Machine-learning estimates, not calculations

surrogate HSE06 predicts that a complex of an interstitial Mn atom and an interstitial Mn atom at nearest-neighbour separation in SiGe, ordered as zinc blende (the real alloy is random) has a binding energy of the pair in charge state +1 of 0.83 eV.

surrogate HSE06 gives the Y_Hf-Li_i pair in ferroelectric orthorhombic HfO2 a binding energy (positive if they attract) (between neutral defects) of 5.27 eV.

ML-predicted HSE06 gives N on S's site next to Si on Mo's site in molybdenite (MoS2) in P63/mmc an energy gain upon N_S(-1) + Si_Mo(0) → N_S–Si_Mo(-1) of 0.31 eV.

ML-predicted HSE06 predicts that the La_Si substitutional defect immediately neighbouring Sn occupying one Si site in orthorhombic Si2N2O has a binding energy associated with La_Si(-1) + Sn_Si(0) → La_Si–Sn_Si(-1) of 0.05 eV.

surrogate HSE06 gives an extra, interstitial beryllium atom next to interstitial gallium in wurtzite GaN in P63mc a neutral complex dissociation energy of 0.7 eV.

ML-estimated HSE06 gives a nearest-neighbor pair of a F_i interstitial and a Cu_Ga substitution in zinc-blende GaAs a binding energy (positive if they attract) (Fermi level at mid-gap) of -0.15 eV.

ML-estimated HSE06 gives the Se-on-O substitution paired with the Sn-on-Hf substitution at nearest-neighbour distance in HfSiO4 in I41/amd a defect-pair binding energy for Se_O(+1) + Sn_Hf(0) → Se_O–Sn_Hf(+1) of 0.47 eV.

estimated HSE06 gives the C_O-Se_O pair in periclase (MgO) a pair binding energy for a Fermi level at the conduction band's bottom of 0.52 eV.

ML-estimated HSE06 gives the first-neighbour pair formed by Cr occupying one C site and a single Cl atom replacing C in 4H-SiC in P63mc a charge-neutral pair binding energy of 0.76 eV.

ML-HSE06 predicts that a Li_i interstitial beside a P_Te substitution in zinc-blende CdTe in F-43m has a binding energy (positive if they attract) (P_Te(-1) + Li_i(+1) → P_Te–Li_i(0)) of 0.49 eV.

ML-estimated HSE06 gives Ga on the O site next to P on the O site in litharge-type SnO a charge-conserving binding energy for Ga_O(+3) + P_O(-1) → Ga_O–P_O(+2) of 1.32 eV.

estimated HSE06 gives a complex of interstitial C and an extra, interstitial O atom in monoclinic ZrO2 in P21/c a complex binding energy for total charge -1 of 1.06 eV.